A fitted model's guesses for real and hypothetical materials.

ML-DFT (r2SCAN) run on Mg5Bi3 [I4/mcm] finished: elastic constant (C33) = 60 GPa
ML-DFT (r2SCAN) run on Li2Zn6Al15TaO32 [R-3m] finished: elastic constant (C33) = 346 GPa
ML-DFT (r2SCAN) run on Y4Zn3Pd [R-3m] finished: elastic constant (C33) = 131 GPa
ML-DFT (r2SCAN) run on Mn3Pd4Ge [I4/mmm] finished: elastic constant (C33) = 179 GPa
ML-DFT (r2SCAN) run on Mn5AlGa2 [I4/mmm] finished: elastic constant (C33) = 132 GPa
ML-DFT (r2SCAN) run on Sr2In3Al2 [C2/m] finished: elastic constant (C33) = 74 GPa
ML-DFT (r2SCAN) run on V3Mn2Ga2 [R-3m] finished: elastic constant (C33) = 247 GPa
ML-DFT (r2SCAN) run on Sr2Cu3Ca4Ga [P-4m2] finished: elastic constant (C33) = 41 GPa